{"formula": "HfN(100)/monolayer PtTe2 junction", "xc": "ML-r²SCAN+rVV10 with HSE06 band edges", "remark": "this method failed a lab check", "electron injection barrier [eV]": 0.69}
{"formula": "Mg3Fe (1 0 1)", "sg": "P42/mnm", "xc": "an ML model of the study of adsorption in HSE06 (starting from r²SCAN's structures)", "adsorption energy E_ads of H at the HSE06 level [eV]": -0.64}
{"formula": "CrSrKO4", "sg": "Pnma", "xc": "ML-r²SCAN+U", "average electron effective mass [mₑ]": 6.1}
{"formula": "Nd2B4O9", "sg": "P-1", "case": "at 300 K", "xc": "ML-r2SCAN", "lattice contribution to thermal conductivity in the isotopically pure limit [W/(m·K)]": 5.9}
{"formula": "Hf4GeSi3", "sg": "I41/a", "case": "Ge and Si on each other's sites, charge: 0", "xc": "ML-r2SCAN", "E_f (close antisite pair) [eV]": 0.10}
{"formula": "InCdAc2", "sg": "Fm-3m", "xc": "ML-r2SCAN", "estimated band gap E_g [eV]": 0.00}
{"formula": "Ga2MnZr8 (0 1 1)", "sg": "Immm", "xc": "an ML model of the study of adsorption in HSE06 (starting from r²SCAN+rVV10's structures)", "adsorption energy E_ads of O at the HSE06 level [eV]": -3.23}
{"formula": "Pt3Pb on top of a-Al2O3, with 2 interfacial O atoms per nm²", "xc": "ML-r2SCAN", "remark": "a learned potential made the glass; this method failed a lab check", "metal gate effective work function [eV]": 5.25}
{"formula": "CaPt on amorphous ZrO2", "xc": "ML-r2SCAN", "remark": "a learned potential made the glass", "rigid work of separation [J/m2]": 2.47}
{"formula": "AgScZrTe", "sg": "C2/c", "xc": "ML-r²SCAN+rVV10", "estimated band gap E_g [eV]": 0.00}
{"formula": "SrTeO3 (0 1 0)", "sg": "P21/m", "case": "from the bulk band edges", "xc": "ML-r2SCAN", "VBM depth below vacuum [eV]": 6.07}
{"formula": "C(111) (diamond type)–Re(0001) interface", "xc": "ML-r²SCAN+rVV10", "remark": "this method failed a lab check", "interface separation energy [J/m2]": 2.63}
{"formula": "Mn21Cr2C6 (1 1 1)", "sg": "Fm-3m", "xc": "ML-r2SCAN", "electron work function [eV]": 4.17}
{"formula": "a-SiO2/a-HfO2 heterostructure with a ternary oxide interlayer of 50 cation% Ge and 50 cation% Pa", "xc": "ML-r2SCAN", "remark": "a learned potential made the glass; this method failed a lab check; the HfO2 is largely crystalline", "V_t shift [V]": -0.181}
{"formula": "Fm-3m PbF2(111) on I-42d CaGeN2(100)", "xc": "ML-r²SCAN+rVV10", "remark": "this method failed a lab check", "work of separation per unit area [J/m2]": 1.50}
{"formula": "Ca3Ge2O7", "sg": "Cmcm", "xc": "ML-HSE06", "clamped-ion dielectric permittivity ε(∞)": 3.61}
{"formula": "CaBaSiO4", "sg": "Pnma", "xc": "ML-r2SCAN", "static relative permittivity": 11.9}
{"formula": "WNbSrKO6 (0 1 0)", "sg": "Pmmm", "xc": "ML-r2SCAN", "r²SCAN ΔE_ads(H) [eV]": -0.52}
{"formula": "Al3Ga5O12", "sg": "Fmmm", "xc": "ML-r2SCAN", "clamped-ion dielectric permittivity ε(∞)": 3.45}
{"formula": "amorphous Ti57Sr25Mg18 oxide", "xc": "ML-r2SCAN", "remark": "a learned potential made the glass", "ΔE_form [eV/atom]": -3.05}
{"formula": "KBiS2", "sg": "R-3m", "case": "F on S's site, in the growth that favours it most", "xc": "ML-r²SCAN+rVV10 with HSE06 band edges", "remark": "further charges may be stable", "E_form (E_F at midgap) [eV]": 0.28}
{"formula": "amorphous Ga65Zn26W9 oxide", "xc": "ML-r2SCAN", "remark": "a learned potential made the glass", "total dielectric constant (electronic + ionic)": 11.9}
{"formula": "ZnPdMg6", "sg": "I4/mmm", "xc": "ML-r2SCAN", "E_form [eV/atom]": -0.19}
{"formula": "ZnCs2SiTe4 (1 0 0)", "sg": "C2/c", "xc": "ML-r²SCAN+rVV10", "E_surf [J/m2]": 0.24}
{"formula": "Ru(0001)/monolayer HfS2 junction", "xc": "ML-r²SCAN+rVV10", "unrelaxed W_sep [J/m2]": 1.62}
{"formula": "ordered Mg1.5Zn7.5GeF20", "sg": "P1", "xc": "ML-r2SCAN", "shear modulus of elasticity [GPa]": 32.8}
{"formula": "amorphous Se67Y33 oxide", "xc": "an ML model of a learned potential", "mass density [g cm⁻³]": 4.02}
{"formula": "glassy Ge0.84Al0.16O1.92", "xc": "ML-HSE06", "remark": "a learned potential made the glass", "estimated E_g (with band tails) [eV]": 4.75}
{"formula": "Sc2Ti8Al", "sg": "Immm", "xc": "ML-r2SCAN", "unscreened plasma frequency [eV]": 1.74}
{"formula": "Ti3C2Cl2/monolayer GeSe junction", "xc": "ML-r²SCAN+rVV10 with HSE06 band edges", "remark": "this method failed a lab check", "electron injection barrier [eV]": 1.33}
{"formula": "Ni2SbSe2 (10-13)", "sg": "P63/mmc", "xc": "ML-r²SCAN+rVV10", "E_surf [J/m2]": 0.79}
{"formula": "Zr5ZnSn3", "sg": "P63/mcm", "case": "(10-10) surface", "xc": "ML-RPBE", "CO adsorption energy (RPBE) [eV]": -2.11}